Machine-learning estimates.

DyNbO4(103) surface in I41/amd, tetragonal, from the bulk band edges | ML-r2SCAN+U (remark: 4f levels left out) | ionization potential 8.01 eV
LiCeZnAs2 in Pnnm, (100) surface, from the bulk band edges | ML-HSE | ionization potential 4.02 eV
K2YGaBr6(0001) surface in R3, rhombohedral, from the bulk band edges | ML-r2SCAN+rVV10 | ionization potential 5.85 eV
BeAl2S4(211) surface in Fd-3m, cubic, from the bulk band edges | ML-HSE | ionization potential 7.54 eV
BaPr2MgO5 in I4/mcm, (101) surface, from the bulk band edges | ML-HSE (remark: 4f levels left out) | ionization potential 5.81 eV
Cu2CdSiS4(01-1) surface in P-1, triclinic, from the bulk band edges | ML-r2SCAN+rVV10 | ionization potential 5.27 eV
Ba2NdRuO6(001) surface in C2/m, monoclinic, from the bulk band edges | ML-r²SCAN (remark: 4f levels left out) | ionization potential 2.49 eV
SrMoO4(101) surface in I41/a, tetragonal, from the bulk band edges | ML-r²SCAN | ionization potential 6.19 eV
ZnPdF6(01-12) surface in R-3, rhombohedral, from the bulk band edges | ML-r2SCAN+U | ionization potential 9.98 eV
Ni3As2O8(TeO3) in C2/m, (100) surface, from the bulk band edges | ML-r2SCAN+U | ionization potential 7.46 eV
LiAgCu2I4(110) surface in I-42m, tetragonal, from the bulk band edges | ML-HSE | ionization potential 6.12 eV
Ba2As2TeS9(011) surface in P-1, triclinic, from the bulk band edges | ML-r²SCAN | ionization potential 5.57 eV
KPbFeOF6(001) surface in C2/m, monoclinic, from the bulk band edges | ML-r2SCAN+U | ionization potential 7.24 eV
AgGaP2O7(010) surface in P21/c, monoclinic, from the bulk band edges | ML-r²SCAN | ionization potential 7.26 eV
C12H18N8O6(001) surface in P-1, triclinic, from the bulk band edges | ML-HSE | ionization potential 6.50 eV
Li3PSe4(010) surface in Pmn21, orthorhombic, from the bulk band edges | ML-r²SCAN | ionization potential 5.88 eV
KRb2NaNd2Nb2O10(101) surface in P4/nmm, tetragonal, from the bulk band edges | ML-HSE (remark: 4f levels left out) | ionization potential 4.97 eV
ordered ZnTe0.5Se0.5(102) surface in I-42d, tetragonal, from the bulk band edges | ML-HSE | ionization potential 5.90 eV
Er5Zr2Re3S15Cl5(101) surface in Pnma, orthorhombic, from the bulk band edges | ML-r²SCAN (remark: 4f levels left out) | ionization potential 5.66 eV
CaY4Si3O13(10-10) surface in P63, hexagonal, from the bulk band edges | ML-r²SCAN | ionization potential 7.10 eV
C8H14N2O9Ca(100) surface in C2/c, monoclinic, from the bulk band edges | ML-r2SCAN+rVV10 | ionization potential 6.11 eV
CrTaF6(001) surface in I4/mmm, tetragonal, from the bulk band edges | ML-r2SCAN+U | ionization potential 4.37 eV
CsZnPuSe3 in Cmcm, (131) surface, from the bulk band edges | ML-HSE | ionization potential 4.84 eV
AgCuZrS3(001) surface in Pnma, orthorhombic, from the bulk band edges | ML-r2SCAN+rVV10 | ionization potential 5.04 eV